Provenance: each value below was estimated by a machine-learned model emulating the named method, and none was calculated or measured. Some random noise has been added.

For the neutral-pair binding energy (positive when the pair is more stable than its separate neutral parts) of C at a site normally held by O directly beside the Zn_La substitutional defect in La2O3 (P-3m1), estimated HSE06 yields 0.6 eV.
This section concerns one Mn atom in an interstitial position sitting between the Ca5Au3 film and the Ge(111) surface (remark: an idealized interface), whose energy of segregation (dopant at the optimal interface site minus dopant in the semiconductor) in estimated r2SCAN is -0.8 eV.
Based on estimated HSE06, the pair binding energy (neutral charge states, negative if unbound) for interstitial N next to the N_i defect in Ge (Fd-3m) is estimated at 1.18 eV.
If you need the complex binding energy (sum of the two neutral formation energies minus that of the neutral pair) for the 1NN complex of an interstitial Mn atom with a single H interstitial in zinc-blende ZnSe, estimated HSE06 gives 2.2 eV.
Density functional theory with estimated r2SCAN+rVV10 puts the work of separation (relaxed separated slabs minus the joined interface, per unit area, with the impurity on its preferred side) for a film of CuZn(110) on K2NiF4-type Sr2TiO4(001) with O at 12.2 atoms per nm² at the interface (remark: this method failed a lab check: a work of adhesion's change between two substrates) at about 0.8 J/m2.
The estimated r2SCAN data give the work of separation after relaxation for an interface holding 7.1 atoms of B per square nanometre between Ru(0001) and LaAlO3(10-10) (rhombohedral perovskite structure) (remark: not checked against measurements) as about 1.4 J/m².
